Approximate values: calculated results with some random noise added.

With the approximate r²SCAN (Ansatz, unrelaxed) functional, the ΔE_seg (bulk reference) for the Si/amorphous Zr₀.₅₀Si₀.₅₀ interface (sample 4) with B in place of Si at site 2 of layer 1 (neighboring atoms: 4 Zr and 3 Si) works out to -1.4 eV.
System: F in the Au matrix (T = 600 K); functional: approximate r²SCAN; free energy of grain boundary segregation: about -0.40 eV.
In this work, the energy barrier for three-dimensional migration for gallium diffusing interstitially in bixbyite In₂O₃ (Ia3̄, no. 206, charge state +3) at the approximate r²SCAN level is 0.8 eV.
The approximate HSE06 value of the E(3+/2+) - E_VBM for the B_C-Cᵢ associate in 4H-SiC (P6₃mc, no. 186) (remark: B_C–C_i(+3) has rearranged away from the named sites; B_C–C_i(+2) has rearranged away from the named sites) is about 0.34 eV.
